According to ML-r2SCAN+rVV10 with HSE06 band edges, Hf$_2$N$_2$S(0001) with a LiB$_3$O$_5$(100) overlayer has a ΔE$_v$ (film relative to the substrate) of -3.45 eV.
According to ML-r2SCAN+rVV10 with HSE06 band edges, cubic C(111) with a CaI$_2$(0001) overlayer, fit 4 has a ΔE$_v$ (film relative to the substrate) of 0.24 eV.
At the ML-r2SCAN+rVV10 with HSE06 band edges level, Pnma LaAsTe(001) on Fm-3m KBr(110) shows a ΔE$_v$ (film relative to the substrate) of 3.37 eV.
According to ML-r2SCAN+rVV10 with HSE06 band edges, CuPN$_2$(101) with an AlP(110) overlayer has a ΔE$_v$ (film relative to the substrate) of 0.17 eV.
At the ML-r2SCAN+rVV10 with HSE06 band edges level, R-3 TiNb3O6(10-11) on Fm-3m CaS(100) shows a ΔE$_v$ (film relative to the substrate) of 0.85 eV.
At the ML-r2SCAN+rVV10 with HSE06 band edges level, GaGeTe(0001) with a Cu$_3$VS$_4$(100) overlayer shows a ΔE$_v$ (film relative to the substrate) of -0.40 eV.
At the ML-r2SCAN+rVV10 with HSE06 band edges level, RbAu(110) with a ZnCN$_2$(110) overlayer shows a ΔE$_v$ (film relative to the substrate) of -2.47 eV.
According to ML-r2SCAN+rVV10 with HSE06 band edges, Fm-3m K2O(111) on P213 FeSi(110) has a ΔE$_v$ (film relative to the substrate) of 0.14 eV.